Predictions of a model fitted to DFT for possibly hypothetical materials (not simulated directly)

[ML-r2SCAN] LaTe/diamond(100) contact: interfacial energy = 4.16 J/m^2
[ML-r2SCAN] ZrCu5/diamond(111) contact: interfacial energy = 2.85 J/m^2
[ML-r2SCAN] LaRh2/AlP(001) contact: interfacial energy = 0.00 J/m^2
[ML-r2SCAN] Au5Sn/GaN(000-1) contact: interfacial energy = 0.83 J/m^2
[ML-r2SCAN] Pt3Te4/4H-SiC(0001) contact: interfacial energy = 0.77 J/m^2
[ML-r2SCAN] ZrPd3/BP(001) contact: interfacial energy = 1.36 J/m^2
[ML-r2SCAN] Sc5Pb3/GaN(000-1) contact: interfacial energy = -0.17 J/m^2
[ML-r2SCAN] PdCu/GaSb(100) contact: interfacial energy = -0.27 J/m^2
[ML-r2SCAN] CoAs on CdZnTe2(001): interfacial energy = 1.08 J/m^2
[ML-r2SCAN] Ta2B/H-terminated diamond(100) contact: interfacial energy = 3.40 J/m^2
[ML-r2SCAN] ErPt3/c-BN(001) contact: interfacial energy = 3.90 J/m^2
[ML-r2SCAN] ScRh3/BeTe(001) contact: interfacial energy = 0.09 J/m^2